Calculated results with some random noise added

wurtzite AlN, Si on the Al sublattice paired with the S-on-N substitution at nearest-neighbour distance / approximate HSE06 / location of ε(+1/0) above the valence band edge: 4.25 eV
zinc-blende GaAs, first-neighbour pair formed by the N_As substitutional defect and Ga at a site normally held by As / approximate HSE06 / stabilization energy of the pair in Ga_As(0) + N_As(0) → Ga_As–N_As(0): -0.18 eV
β-Ga2O3, interstitially diffusing Ar in the 0 charge state / approximate r2SCAN / migration barrier (along [0 1 0]): 0.55 eV
SiC, interstitial Mn atom in charge state +2, 4H, unpaired electrons: 5 / approximate r2SCAN / rate-limiting migration barrier (within the (0 0 1) plane): 2.24 eV
HfO2 (Pca21), interstitial Si atom carrying total charge +4, polar orthorhombic / approximate r2SCAN / migration barrier (along [0 0 1]): 1.94 eV
monoclinic ZrO2, complex of the Nb-on-Zr substitution and C substituting for O at nearest-neighbour separation / approximate HSE06 (remark: the host may rearrange around C_O–Nb_Zr(+5); C_O–Nb_Zr(+5) may not be converged; the host may rearrange around C_O(+4)) / charge-conserving binding energy for C_O(+4) + Nb_Zr(+1) → C_O–Nb_Zr(+5): -0.45 eV
zincite (ZnO), O vacancy with a vacant Zn site as its nearest neighbour / approximate HSE06 / +2/+1 level relative to the VBM: -0.53 eV
bixbyite Y2O3, V_O-V_O complex / approximate HSE06 / charge-conserving binding energy for v_O(0) + v_O(+1) → v_O–v_O(+1): 0.43 eV
LaAlO3 (R-3c), interstitial Ge atoms carrying total charge 0, rhombohedral / approximate r2SCAN (remark: r2SCAN's barrier changed by -0.39 eV from the smaller supercell to the larger, so it may not be converged in the cell's size) / kinetic barrier to long-range diffusion (in all three dimensions): 1.86 eV
c-Si, C replacing a Si atom paired with substitutional In on the Si sublattice / approximate HSE06 / binding energy with pair and constituents neutral: 0.07 eV
bulk hexagonal BN, substitutional C on the B site and Si at a site normally held by B side by side / approximate HSE06 / transition level below conduction band (+1/0): 2.23 eV
α-quartz SiO2 (P3221), complex of hafnium on the silicon site and tin on the silicon site / approximate HSE06 / complex binding energy with E_F at the valence band's top: 0.29 eV
α-Al2O3, complex of an empty O lattice site and Hf substituting for Al at nearest-neighbour separation / approximate HSE06 / ε(-1/-2) referenced to the valence band edge: 7.16 eV